Estimated by a model fitted to DFT

* silicon, nearest-neighbor pair of tin on the silicon site and palladium substituting for silicon: ML-estimated HSE06 binding energy (positive if they attract) (Pd_Si(+2) + Sn_Si(0) → Pd_Si–Sn_Si(+2)) 0.24 eV